Surrogate-model predictions

Crystal & Theory & Remark & Work of separation [J/m²] \\
\hline
Y$_2$BiO$_2$(001) covered by TiAl(110) & estimated r2SCAN+rVV10 & - & 2.12 \\
NbIr$_3$(110) covered by Ta$_2$C(01-11) & estimated r2SCAN+rVV10 & - & 5.55 \\
Fm-3m PaAs(100) on Pbam PbZrO3(001) & estimated r2SCAN+rVV10 & this method failed a lab check: work of separation & 1.94 \\
SrTl(100) covered by TaN(11-20) (P-62m) & estimated r2SCAN+rVV10 & - & 2.67 \\
Na$_2$Te(111) covered by LaB$_6$(111) & estimated r2SCAN+rVV10 & this method failed a lab check: work of separation & 0.46 \\
K$_3$Bi(0001) covered by CeO$_2$(111) & estimated r2SCAN+rVV10 & - & 0.66 \\
DyH$_2$(111) covered by Tc(0001) & estimated r2SCAN+rVV10 & - & 2.8 \\
I4/mmm In(110) on Pm-3m TiIr3(110) & estimated r2SCAN+rVV10 & - & 3.66 \\
P6/mmm HfB2(10-11) on P4/nmm Ta2Se(001) & estimated r2SCAN+rVV10 & - & 0.89 \\
Fd-3m YNi2(111) on R-3m La2GeI2(0001) & estimated r2SCAN+rVV10 & this method failed a lab check: work of separation & 0.96 \\
TiRu(110) covered by TaNi$_3$(001) & estimated r2SCAN+rVV10 & - & 4.76 \\
Ni$_3$Si(110) covered by hexagonal C(0001) & estimated r2SCAN+rVV10 & - & 1.27 \\
CaTe(100) covered by Ta$_4$AlC$_3$(0001) & estimated r2SCAN+rVV10 & this method failed a lab check: work of separation & 1.31 \\
HfH$_2$(101) covered by Ni$_3$N(10-11) & estimated r2SCAN+rVV10 & - & 3.58 \\
W(110)/ScN(001) (rock salt type) stack & estimated r2SCAN+rVV10 & this method failed its lab check & 2.39 \\
Mo$_2$N(001) covered by RhTe(10-10) & estimated r2SCAN+rVV10 & - & 1.75 \\